Predictions of a model fitted to DFT for materials that may not exist (not calculations)

Calculations on FeScO2F2 (Pmm2) with ML-r²SCAN+U+rVV10 yield a hydrostatic pressure coefficient of the energy gap of 6 meV/GPa.

With ML-r2SCAN meta-GGA, we obtain for La2Pd3Cd (Pmc21) an Im ε_inter at ħω = 1.5 eV of 20.5.